Q: What does ML-r2SCAN give for CaGa2O4 (space group Cmc21)?
A: The lattice contribution to the permittivity ε_latt is 7.0.

Task: estimate the ML-r²SCAN+rVV10 and r²SCAN result for Al₃Si₂Te₆AsS₃ (space group #2).
Answer: Eb (electron polaron) 22 meV

Task: estimate the ML-r²SCAN+rVV10 shifted to the HSE06 gap result for BaSr₂S₃ (space group #164).
Answer: n⊥c (λ = 589 nm) 2.17

Task: estimate the ML-r2SCAN result for MgAg₁₀Ga₂ (space group #12).
Answer: visible light transmittance of a 10 nm film 34.2 %